Surrogate-model predictions

crystal & space group & case & functional & result \\
\hline
Nb & Im-3m & vacancy-mediated In diffusion, bcc, on Nb's site, paired with a vacancy of Nb & ML-r2SCAN & migration energy 1.09 eV \\
C & Fd-3m & interstitial Nb atom carrying total charge +3, diamond-cubic & ML-predicted r2SCAN & migration barrier 2.89 eV \\
θ-Al2O3 & - & +1 state of interstitial W atoms & surrogate r2SCAN & diffusion barrier 1.04 eV \\
tetragonal ZrO2 & - & mobile interstitial Cr in the +3 charge state & ML-r2SCAN & activation energy for migration 2.55 eV \\
zinc-blende GaP & - & P-site Te with an adjacent P vacancy carrying total charge +2 & surrogate HSE06 & activation energy for migration 3.01 eV \\
HfSiO4 & I41/amd & Ti in interstitial configuration with charge +3, zircon-type & ML-r2SCAN & long-range migration barrier 0.59 eV \\
cubic GaAs & F$\bar{4}$3m & interstitial vanadium diffusion, zinc-blende, neutral & ML-predicted r²SCAN & migration barrier 1.23 eV \\